Estimates, from a fitted model

Columns: ML-estimated E_g [eV]; ML-estimated formation enthalpy [eV atom⁻¹]; ML-estimated Debye temperature θ_D [K]; ML-estimated melting point [K]; ML-estimated modulus of compression [GPa]
LiCaGaF6 = 10.26, -3.47, 432, 1200, 63
silver cadmium selenide (Ag2CdSe2) = 0.98, -0.35, 169, 1100, 57
SO = 3.51, -0.85, 205, 290, 9.1
holmium iron chromium oxide (HoFe0.44Cr0.56O3) [No. 62] = 1.97, -3.04, 484, 2200, 189
Zn2Ge0.1Si0.9O4 = 5.42, -2.39, 437, 1700, 131
Nb2Te10AgAs = 0.47, -0.27, 168, 950, 30.9
Y1.99La0.01O2S = 4.72, -3.69, 464, 2400, 121
Eu2Zr2CrPSe10 = 1.12, -1.34, 203, 1400, 43.0